1. CeRh₃B₂ [P6/mmm]: ML-r2SCAN formation energy -0.74 eV per atom
2. Fe₄Co₅Ge [P3̄m1]: ML-PBEsol modulus of elasticity in shear 99 GPa
3. Mg₆AuZn₂ [P3̄m1]: ML-r2SCAN predicted VBM–CBM gap 0.00 eV
4. CuAsSe [C2]: ML-optB86b-vdW predicted VBM–CBM gap 0.00 eV
5. Pd(111) on B2O3(01−11) (trigonal boria structure): ML-r2SCAN+rVV10 with HSE06 band edges n-SBH 3.77 eV
6. a-SiLaON (19.1 at.% Si, 18.3 at.% La, 56.3 at.% O and 6.3 at.% N): ML-r2SCAN (remark: a learned potential made the glass) E_form -3.16 eV per atom
7. double-layer NiI₂: ML-r2SCAN+rVV10 (remark: this method failed a lab check) ideal work of separation 0.228 J m-2
8. Fe–Mg–B metallic glass (67 at.% Fe, 7 at.% Mg and 26 at.% B): ML-r2SCAN (remark: a learned potential made the glass) mass density ρm 6.62 g cm⁻³
9. SrCeN₂ [R3̄m], at 300 kelvin: ML-r2SCAN κ_lat without phonon-isotope scattering 6.6 W/m·K
10. Sr₂B₂Se₆(001) [P2₁/c], from the bulk band edges: ML-r2SCAN+rVV10 VBM depth below vacuum 5.22 eV
11. amorphous silicon aluminum scandium strontium oxide (Al/(Si+Al+Sc+Sr) = 0.22, Sc/(Si+Al+Sc+Sr) = 0.15, Sr/(Si+Al+Sc+Sr) = 0.06): an ML model of a learned potential ρ_mass 2.66 g cm⁻³
12. TbGe₅Ga₂(114) [I4/mmm]: ML-r2SCAN DFT-r2SCAN H₂O adsorption energy -0.72 eV
13. YZnPO [R-3m], Li on Zn's site: ML-HSE06 (remark: further charges may be stable) trap level Et − Ev (0/-1) 0.01 eV
14. MgAl₂Se₄(0001)/InGaO₃(0001): ML-r2SCAN+rVV10 with HSE06 band edges band offset VBM(MgAl₂Se₄) − VBM(InGaO₃) 2.63 eV
15. Zn₀.₂₅Cd₀.₅Mg₀.₂₅Se/InAlP (87.5% In) heterojunction grown on GaAs(110): ML-HSE06 + SOC (remark: this method failed a lab check) band offset VBM(Zn₀.₂₅Cd₀.₅Mg₀.₂₅Se) − VBM(In₀.₈₇₅Al₀.₁₂₅P) -0.52 eV
16. ZnAlCl₅ [C2/c], H at an interstitial site, Δμ at the growth limit of lowest defect ΔHf: ML-r2SCAN with HSE06 band edges (remark: further charges may be stable) energy of defect formation with the Fermi level at the gap centre 1.83 eV